HgCu2SiTe2Se2 [C2], Co-for-Hg substitution (CoHg) / ML-HSE06 (remark: further charges may be stable) / acceptor ionization energy (0/-1) 0.84 eV
PtMoZr2 [P4/mmm] / ML-r²SCAN / plasma energy 4.81 eV
C3H5KO4 [P2_1/c] / ML-r2SCAN+rVV10 / formation enthalpy -0.96 eV atom⁻¹
CoMoTeS6 [P21212] / ML-r2SCAN+U+rVV10 and HSE06 / electronic dielectric constant 8.8
Sc3Ge4 [Cmcm] / ML-PBEsol / formation enthalpy -0.76 eV atom⁻¹
amorphous Si14Sb33Te28Se25 (at.%) / ML-r2SCAN+rVV10 (remark: a learned potential made the glass) / Young's modulus E 18.7 GPa
monolayer MoSe2 supported on Zn (0001) / ML-r2SCAN+rVV10 / work of adhesion W_adh for rigid separation 0.46 J/m²
AlRuCoSc2 [Imm2] / ML-r²SCAN / estimated electronic band gap 0.00 eV